Output of a DFT surrogate for possibly hypothetical materials (not simulated directly):

| Formula | Symmetry | Case | Method | Remark | Transition level above valence band (0/-1) [eV] |
|---|---|---|---|---|---|
| BF3 | P6_3/m | point defect B_i | ML-r2SCAN with HSE06 band edges | further charges may be stable | 8.05 |